Properties predicted by machine learning for possibly hypothetical materials (not first-principles results):

Formula & Functional & Volumetric mass density [g/cc] \\
\hline
melt-quenched amorphous GeSiSbSe (atomic ratio Ge:Si:Sb:Se = 6:22:12:60) & an ML model of a learned potential & 3.77 \\
non-crystalline gallium-arsenic-sulfur (50 at.% Ga, 11 at.% As and 39 at.% S) & an ML model of a learned potential & 3.91 \\
melt-quenched amorphous AsSbTe (atomic ratio As:Sb:Te = 12:39:49) & an ML model of a learned potential & 5.96 \\
melt-quenched amorphous Si–Sc–O–N (29.8 at.% Si, 6.5 at.% Sc, 52.2 at.% O and 11.5 at.% N) & an ML model of a learned potential & 2.60 \\